Task: estimate the ML-r2SCAN result for Ca3Al2Ga3Cu18 (Cmmm).
Answer: worst-axis ρ0λ 17.9 ×10⁻¹⁶ Ω m²

Q: What does ML-r2SCAN give for Co₂MnTi₃ (P4/mmm)?
A: The worst-axis ρ0λ is 15.2 ×10⁻¹⁶ Ω m².